Approximate values from a learned model for real and hypothetical materials (not simulated directly).

Compound  Theory  Remark  Result
amorphous Nb2Ge2O9 on InGaAs2  ML-r2SCAN with hybrid band edges  a learned potential made the glass; this method failed a lab check  conduction-band offset ΔE$_c$ (Nb$_2$Ge$_2$O$_9$ minus InGaAs$_2$) 1.85 eV
amorphous Zn0.9Zr0.1O1.1 on SiGe3  ML-r2SCAN with hybrid band edges  a learned potential made the glass; this method failed a lab check  conduction-band offset ΔE$_c$ (Zn$_{0.9}$Zr$_{0.1}$O$_{1.1}$ minus SiGe$_3$) 0.01 eV
amorphous Al0.7Mg0.3O0.82N0.35 on monolayer WS2  ML-r2SCAN with hybrid band edges  a learned potential made the glass; this method failed a lab check  conduction-band offset ΔE$_c$ (Al$_{0.7}$Mg$_{0.3}$O$_{0.82}$N$_{0.35}$ minus WS$_2$) 2.02 eV
amorphous Hf0.7Si0.3O2 on Ge  ML-r2SCAN with hybrid band edges  a learned potential made the glass; this method failed a lab check  conduction-band offset ΔE$_c$ (Hf$_{0.7}$Si$_{0.3}$O$_2$ minus Ge) 3.13 eV